Surrogate-model predictions

- film of CoSi₂(110) (Fm3̄m) on ZnF₂(100) (P4₂/mnm): ML-estimated r2SCAN+rVV10 (remark: this method failed a lab check: work of separation) work of separation 1.2 J/m²
- Ta(110) on top of Sr-terminated SrSnO₃(010): ML-estimated r2SCAN+rVV10 (remark: this method failed a lab check: a work of adhesion's change between two substrates) work of separation 1.61 J/m²
- film of MoO₂(001) (P4₂/mnm) on YNi₂(110) (Fd3̄m): ML-estimated r2SCAN+rVV10 work of separation 2.85 J/m²
- Pbam Bi2Al4O9(010) on P-62m CaP(10-10): ML-estimated r2SCAN+rVV10 work of separation 1.54 J/m²
- C2/m TaTe2(20-1) on Fm-3m Ir(111): ML-estimated r2SCAN+rVV10 work of separation 1.54 J/m²
- film of ZrAl₃(001) (I4/mmm) on K₂PtS₂(011) (Immm): ML-estimated r2SCAN+rVV10 (remark: this method failed a lab check: work of separation) work of separation 0.39 J/m²
- Cd(0001) on LiYF4(101) (scheelite structure): ML-estimated r2SCAN+rVV10 (remark: this method failed a lab check: a work of adhesion's change between two substrates) work of separation 0.29 J/m²
- film of PdHg(110) (P4/mmm) on MgB₂(101̄0) (P6/mmm): ML-estimated r2SCAN+rVV10 work of separation 2.32 J/m²
- film of PtTe₂(0001) (P3̄m1) on RbLuS₂(0001) (R3̄m): ML-estimated r2SCAN+rVV10 (remark: this method failed a lab check: work of separation) work of separation 0.29 J/m²
- Im-3m Na(110) on P63/mmc La(0001): ML-estimated r2SCAN+rVV10 work of separation 0.88 J/m²
- Re(0001) on top of Ti-terminated CaTiO₃(010): ML-estimated r2SCAN+rVV10 (remark: this method failed a lab check: a work of adhesion's change between two substrates) work of separation 1.68 J/m²
- film of TiSi(110) (Pnma) on CaWO₄(001) (I4₁/a): ML-estimated r2SCAN+rVV10 (remark: this method failed a lab check: work of separation) work of separation 0.82 J/m²
- film of Pd₄Se(110) (P4̄2₁c) on Sn(100) (I4₁/amd): ML-estimated r2SCAN+rVV10 work of separation 3.01 J/m²
- Hf(0001) on top of Y₂SiO₅(001): ML-estimated r2SCAN+rVV10 (remark: this method failed a lab check: a work of adhesion's change between two substrates) work of separation 1.8 J/m²
- film of SrGa₄(101) (I4/mmm) on Bi(0001) (R3̄m): ML-estimated r2SCAN+rVV10 work of separation 0.76 J/m²
- Fm-3m ScB12(111) on Fm-3m Ni(110): ML-estimated r2SCAN+rVV10 work of separation 5.06 J/m²
- film of ZrMo₂(111) (Fd3̄m) on Zr₂Ni(110) (I4/mcm): ML-estimated r2SCAN+rVV10 work of separation 5.38 J/m²
- film of Ba₃Nb₂O₈(011̄2) (R3̄m) on Ge₂ON₂(100) (Cmc2₁): ML-estimated r2SCAN+rVV10 work of separation 2.07 J/m²
- film of TaSi₂(0001) (P6₄22) on Li₂CeP₂(0001) (P3̄m1): ML-estimated r2SCAN+rVV10 (remark: this method failed a lab check: work of separation) work of separation 1.24 J/m²
- film of CaAgAs(101̄0) (P6̄2m) on LaCuO₂(011̄2) (R3̄m): ML-estimated r2SCAN+rVV10 work of separation 1.07 J/m²
- film of Y₃Ge₄(001) (Cmcm) on Si(110) (Fd3̄m): ML-estimated r2SCAN+rVV10 (remark: this method failed a lab check: work of separation) work of separation 1.88 J/m²
- film of YSi(111) (Cmcm) on CaTe(100) (Fm3̄m): ML-estimated r2SCAN+rVV10 (remark: this method failed a lab check: work of separation) work of separation 0.84 J/m²
- film of Na₂Se(110) (Fm3̄m) on Ca₄Sb₂O(001) (I4/mmm): ML-estimated r2SCAN+rVV10 work of separation 0.7 J/m²
- P-6m2 ZrTe(11-20) on I41/a CaWO4(101): ML-estimated r2SCAN+rVV10 (remark: this method failed a lab check: work of separation) work of separation 0.67 J/m²